Values estimated by a neural network for real and hypothetical materials (not first-principles results).

Calculations on TaAgAl₄ (I4₁/amd) with ML-DFT-r2SCAN yield an intensity reflection coefficient at 633 nm of 55.2 %.

With ML-r2SCAN+U, we obtain for Sr₂NiRuO₆ (P4/mbm) an intensity reflection coefficient at 633 nm of 32.0 %.

With ML-DFT-r2SCAN, we obtain for Hf₄Ir₃Cu (Pmmm) an intensity reflection coefficient at 633 nm of 57.9 %.

With ML-DFT-r2SCAN, we obtain for TaRhPt₂ (P4/mmm) an intensity reflection coefficient at 633 nm of 57.4 %.

Calculations on CaTh2InCu5Ge (Imm2) with ML-DFT-r2SCAN yield an intensity reflection coefficient at 633 nm of 57.6 %.

With ML-DFT-r2SCAN, we obtain for ZnAg₁₀Ga₂ (Pba2) an intensity reflection coefficient at 633 nm of 82.8 %.

With ML-DFT-r2SCAN, we obtain for TiNbSn (I4/mmm) an intensity reflection coefficient at 633 nm of 54.8 %.

Calculations on SrPtBi (Pmm2) with ML-r2SCAN+rVV10 yield an intensity reflection coefficient at 633 nm of 42.8 %.

Calculations on SnLa₂Mg₃ (P4/mmm) with ML-DFT-r2SCAN yield an intensity reflection coefficient at 633 nm of 57.5 %.

Calculations on Y₃Zr₂Al₁₄Ru₄Pt₁₀ (R3m) with ML-DFT-r2SCAN yield an intensity reflection coefficient at 633 nm of 52.4 %.

Calculations on Al₃Pd₄Zn₄ (P3̄1m) with ML-DFT-r2SCAN yield an intensity reflection coefficient at 633 nm of 59.9 %.

Calculations on ScNi₂Ir (Fm3̄m) with ML-DFT-r2SCAN yield an intensity reflection coefficient at 633 nm of 57.5 %.

With ML-DFT-r2SCAN, we obtain for YHfAu2 (R-3m) an intensity reflection coefficient at 633 nm of 55.0 %.

With ML-DFT-r2SCAN, we obtain for Zr₃PdSi₂ (C2/m) an intensity reflection coefficient at 633 nm of 51.4 %.

With ML-DFT-r2SCAN, we obtain for Nb14WAu (Cmmm) an intensity reflection coefficient at 633 nm of 65.7 %.

With ML-r2SCAN+rVV10, we obtain for Ag₁₄Sb₁₂O₃₇ (Imm2) an intensity reflection coefficient at 633 nm of 15.3 %.

Calculations on Zr6CN (R-3) with ML-DFT-r2SCAN yield an intensity reflection coefficient at 633 nm of 50.7 %.

Calculations on Sr2Sn2Bi (C2/c) with ML-r2SCAN+rVV10 yield an intensity reflection coefficient at 633 nm of 49.3 %.

Calculations on Nb₈Ge₆Mo₂S₃O (P1̄) with ML-DFT-r2SCAN yield an intensity reflection coefficient at 633 nm of 52.9 %.

With ML-DFT-r2SCAN, we obtain for Hf₄Sc₄Al₃Ga₃Mo₂ (P4/mmm) an intensity reflection coefficient at 633 nm of 54.4 %.

Calculations on ScTaNbCo (R3m) with ML-DFT-r2SCAN yield an intensity reflection coefficient at 633 nm of 59.1 %.

Calculations on Ti₂Zn₉Pd (P3̄m1) with ML-DFT-r2SCAN yield an intensity reflection coefficient at 633 nm of 51.5 %.

With ML-DFT-r2SCAN, we obtain for TiNiCoSi (F4̄3m) an intensity reflection coefficient at 633 nm of 41.1 %.

Calculations on Ca₂CoIrGa₄ (Amm2) with ML-DFT-r2SCAN yield an intensity reflection coefficient at 633 nm of 58.7 %.